crystal	functional	remark	result
gallium antimonide–ZnTe₀.₅Se₀.₅ heterointerface, pseudomorphic on GaSb(001)	ML-HSE06 + spin-orbit coupling	this method failed a lab check	valence band step from ZnSe₀.₅Te₀.₅ to GaSb 0.89 eV
Ge₀.₇₁₈₇₅Si₀.₂₈₁₂₅–Ge₀.₅₉₃₇₅Si₀.₄₀₆₂₅ heterointerface, pseudomorphic on GaAs₀.₄₃₇₅P₀.₅₆₂₅(001)	ML-HSE06 + spin-orbit coupling	this method failed a lab check	valence band step from Si₀.₄₀₆₂₅Ge₀.₅₉₃₇₅ to Si₀.₂₈₁₂₅Ge₀.₇₁₈₇₅ 0.13 eV
In₀.₆₂₅Ga₀.₃₇₅As₀.₃₁₂₅Sb₀.₆₈₇₅–Al₀.₃₁₂₅In₀.₆₈₇₅P heterointerface, pseudomorphic on AlP₀.₁₂₅Sb₀.₈₇₅(110)	ML-HSE06 + spin-orbit coupling	this method failed a lab check	valence band step from In₀.₆₈₇₅Al₀.₃₁₂₅P to In₀.₆₂₅Ga₀.₃₇₅As₀.₃₁₂₅Sb₀.₆₈₇₅ 0.94 eV
Ge₀.₅Si₀.₅–CdTe₀.₂₅S₀.₇₅ heterointerface, pseudomorphic on Si₀.₇₅Ge₀.₂₅(001)	ML-HSE06 + spin-orbit coupling	this method failed a lab check	valence band step from CdS₀.₇₅Te₀.₂₅ to Si₀.₅Ge₀.₅ 0.59 eV
aluminum phosphide–GaP₀.₈₁₂₅As₀.₁₈₇₅ heterointerface, pseudomorphic on AlP₀.₈₁₂₅Sb₀.₁₈₇₅(001)	ML-HSE06 + spin-orbit coupling	this method failed a lab check	valence band step from GaAs₀.₁₈₇₅P₀.₈₁₂₅ to AlP -0.70 eV
In₀.₃₁₂₅Ga₀.₆₈₇₅As₀.₅Sb₀.₅–In₀.₈₇₅Ga₀.₁₂₅As₀.₆₈₇₅P₀.₃₁₂₅ heterointerface, pseudomorphic on InP(110)	ML-HSE06 + spin-orbit coupling	this method failed a lab check	valence band step from In₀.₈₇₅Ga₀.₁₂₅As₀.₆₈₇₅P₀.₃₁₂₅ to In₀.₃₁₂₅Ga₀.₆₈₇₅As₀.₅Sb₀.₅ 0.55 eV
Al0.75Ga0.25Sb/GaAs0.4375Sb0.5625 on In0.375Al0.625As(001)	ML-HSE06 + spin-orbit coupling	this method failed a lab check	valence band step from GaAs₀.₄₃₇₅Sb₀.₅₆₂₅ to Al₀.₇₅Ga₀.₂₅Sb 0.08 eV
GaSb₀.₉₃₇₅As₀.₀₆₂₅–Ga₀.₈₇₅In₀.₁₂₅Sb heterointerface, pseudomorphic on GaSb(001)	ML-HSE06 + spin-orbit coupling	this method failed a lab check	valence band step from In₀.₁₂₅Ga₀.₈₇₅Sb to GaAs₀.₀₆₂₅Sb₀.₉₃₇₅ -0.06 eV
Zn₀.₇₅Mg₀.₂₅S₀.₁₂₅Se₀.₈₇₅–Al₀.₇₅In₀.₂₅As heterointerface, pseudomorphic on Zn₀.₇₅Cd₀.₂₅Se(001)	ML-HSE06 + spin-orbit coupling	this method failed a lab check	valence band step from In₀.₂₅Al₀.₇₅As to Zn₀.₇₅Mg₀.₂₅S₀.₁₂₅Se₀.₈₇₅ -0.84 eV
InAs0.9375P0.0625/Zn0.25Cd0.5625Mg0.1875Te on InP(001)	ML-HSE06 + spin-orbit coupling	this method failed a lab check	valence band step from Zn₀.₂₅Cd₀.₅₆₂₅Mg₀.₁₈₇₅Te to InAs₀.₉₃₇₅P₀.₀₆₂₅ -0.05 eV
In₀.₅Ga₀.₅As₀.₃₁₂₅P₀.₆₈₇₅–Al₀.₄₃₇₅Ga₀.₅₆₂₅As₀.₅Sb₀.₅ heterointerface, pseudomorphic on InP(001)	ML-HSE06 + spin-orbit coupling	this method failed a lab check	valence band step from Al₀.₄₃₇₅Ga₀.₅₆₂₅As₀.₅Sb₀.₅ to In₀.₅Ga₀.₅As₀.₃₁₂₅P₀.₆₈₇₅ -0.35 eV
In₀.₇₅Ga₀.₂₅As₀.₅Sb₀.₅–aluminum antimonide heterointerface, pseudomorphic on GaSb(001)	ML-HSE06 + spin-orbit coupling	this method failed a lab check	valence band step from AlSb to In₀.₇₅Ga₀.₂₅As₀.₅Sb₀.₅ 0.23 eV
Ge₀.₆₈₇₅Si₀.₃₁₂₅–Al₀.₅Ga₀.₅As₀.₃₇₅Sb₀.₆₂₅ heterointerface, pseudomorphic on GaAs(110)	ML-HSE06 + spin-orbit coupling	this method failed a lab check	valence band step from Al₀.₅Ga₀.₅As₀.₃₇₅Sb₀.₆₂₅ to Si₀.₃₁₂₅Ge₀.₆₈₇₅ -0.20 eV
Ga₀.₀₆₂₅In₀.₉₃₇₅As–Al₀.₂₅In₀.₇₅As heterointerface, pseudomorphic on In₀.₀₆₂₅Ga₀.₉₃₇₅Sb(001)	ML-HSE06 + spin-orbit coupling	this method failed a lab check	valence band step from In₀.₇₅Al₀.₂₅As to In₀.₉₃₇₅Ga₀.₀₆₂₅As 0.06 eV
In₀.₂₅Ga₀.₇₅As₀.₈₁₂₅P₀.₁₈₇₅–germanium heterointerface, pseudomorphic on GaAs(001)	ML-HSE06 + spin-orbit coupling	this method failed a lab check	valence band step from Ge to In₀.₂₅Ga₀.₇₅As₀.₈₁₂₅P₀.₁₈₇₅ -0.54 eV
Ga₀.₅₆₂₅In₀.₄₃₇₅Sb–Ga₀.₈₁₂₅Al₀.₁₈₇₅Sb heterointerface, pseudomorphic on In₀.₀₆₂₅Al₀.₉₃₇₅Sb(001)	ML-HSE06 + spin-orbit coupling	this method failed a lab check	valence band step from Al₀.₁₈₇₅Ga₀.₈₁₂₅Sb to In₀.₄₃₇₅Ga₀.₅₆₂₅Sb 0.14 eV
In₀.₁₈₇₅Al₀.₈₁₂₅As₀.₈₁₂₅Sb₀.₁₈₇₅–indium phosphide heterointerface, pseudomorphic on GaAs(001)	ML-HSE06 + spin-orbit coupling	this method failed a lab check	valence band step from InP to In₀.₁₈₇₅Al₀.₈₁₂₅As₀.₈₁₂₅Sb₀.₁₈₇₅ 0.31 eV
zinc selenide–Al₀.₉₃₇₅In₀.₀₆₂₅P heterointerface, pseudomorphic on GaAs(110)	ML-HSE06 + spin-orbit coupling	this method failed a lab check	valence band step from In₀.₀₆₂₅Al₀.₉₃₇₅P to ZnSe -0.17 eV
In₀.₁₈₇₅Al₀.₈₁₂₅As₀.₁₂₅P₀.₈₇₅–silicon heterointerface, pseudomorphic on AlAs₀.₃₇₅Sb₀.₆₂₅(001)	ML-HSE06 + spin-orbit coupling	this method failed a lab check	valence band step from Si to In₀.₁₈₇₅Al₀.₈₁₂₅As₀.₁₂₅P₀.₈₇₅ -0.55 eV
indium phosphide–In₀.₄₃₇₅Al₀.₃₇₅Ga₀.₁₈₇₅As heterointerface, pseudomorphic on In₀.₆₂₅Al₀.₃₇₅As(001)	ML-HSE06 + spin-orbit coupling	this method failed a lab check	valence band step from In₀.₄₃₇₅Al₀.₃₇₅Ga₀.₁₈₇₅As to InP -0.26 eV
Cd₀.₆₈₇₅Zn₀.₃₁₂₅Se–GaSb₀.₃₇₅As₀.₆₂₅ heterointerface, pseudomorphic on InP(001)	ML-HSE06 + spin-orbit coupling	this method failed a lab check	valence band step from GaAs₀.₆₂₅Sb₀.₃₇₅ to Zn₀.₃₁₂₅Cd₀.₆₈₇₅Se -1.16 eV
Al₀.₈₁₂₅In₀.₁₈₇₅As–AlSb₀.₃₇₅As₀.₆₂₅ heterointerface, pseudomorphic on InP(001)	ML-HSE06 + spin-orbit coupling	this method failed a lab check	valence band step from AlAs₀.₆₂₅Sb₀.₃₇₅ to In₀.₁₈₇₅Al₀.₈₁₂₅As -0.28 eV
germanium–Al₀.₅₆₂₅In₀.₄₃₇₅As heterointerface, pseudomorphic on InP(110)	ML-HSE06 + spin-orbit coupling	this method failed a lab check	valence band step from In₀.₄₃₇₅Al₀.₅₆₂₅As to Ge 0.96 eV
Ga₀.₇₅Al₀.₂₅N–In₀.₂₅Al₀.₅₆₂₅Ga₀.₁₈₇₅N heterointerface, pseudomorphic on GaN(0001)	ML-HSE06 + spin-orbit coupling	this method failed a lab check	valence band step from In₀.₂₅Al₀.₅₆₂₅Ga₀.₁₈₇₅N to Al₀.₂₅Ga₀.₇₅N -0.10 eV